Estimates, from a fitted model

For each compound: ML-estimated total thermal conductivity [W/(m K)]; ML-estimated hardness [gigapascals]
LiCrSi3O8: 2.95 10.0
Al5Nd3O12: 8.3 15.1
PbBiSrSe3F: 0.67 1.02
LaHSi3O6: 3.34 6.9
Zn2Ge: 21.4 3.63
AgAs2: 3.97 2.33
CuGe2H4O7: 3.37 4.80
TlNbLi6As4: 1.79 3.41
NiSeS3: 3.71 2.86
TmKTe2: 2.00 1.22
Pt2P: 28.7 4.60
MgP: 3.64 3.95
NaEuAs: 1.99 2.35
LiTe2Bi: 0.70 0.79
La0.001Ba0.5F2.5: 1.12 1.09
Ca1.004Mg0.982Co0.0109Cd0.0001Mn0.003Si2O6: 5.7 7.6
Ba0.3Sr0.7Al4Se7: 0.78 3.22
AgCuO: 2.58 1.49
Cd6MnGeC3: 4.05 3.48
Dy2P7Pd12 (P-6): 6.7 4.64
ZrSi9P12Pt3: 7.4 8.8
In4SnO7: 3.94 7.0
PdTa2O6: 7.0 9.9
Zr5RuSb3: 7.1 5.8